{"formula": "ZnGa2N2", "sg": "R-3m", "case": "(0001) surface", "xc": "ML-r2SCAN+rVV10", "surface energy per unit area [J m⁻²]": 1.17}
{"formula": "Y6NbSnSe12", "sg": "P-1", "case": "(01-1) surface", "xc": "ML-DFT-r2SCAN", "surface energy per unit area [J m⁻²]": 0.38}
{"formula": "hexagonal Co4C3", "sg": "No. 186", "case": "(0001) facet", "xc": "ML-DFT-r2SCAN", "surface energy per unit area [J m⁻²]": 1.95}
{"formula": "hexagonal W4ZrCo", "sg": "No. 191", "case": "(0001) facet", "xc": "ML-DFT-PBEsol", "surface energy per unit area [J m⁻²]": 3.13}
{"formula": "C6H6FeN3O2S", "sg": "P-1", "case": "(100) surface", "xc": "ML-r2SCAN+rVV10", "surface energy per unit area [J m⁻²]": 0.14}
{"formula": "EuW3", "sg": "Cmmm", "case": "(131) surface", "xc": "ML-DFT-r2SCAN", "surface energy per unit area [J m⁻²]": 1.96}
{"formula": "AgTa2S4", "sg": "P63/mmc", "case": "(11-22) surface", "xc": "ML-r2SCAN+rVV10", "surface energy per unit area [J m⁻²]": 0.97}
{"formula": "Rb2Cu6S5", "sg": "I4/mmm", "case": "(001) surface", "xc": "ML-DFT-r2SCAN", "surface energy per unit area [J m⁻²]": 0.30}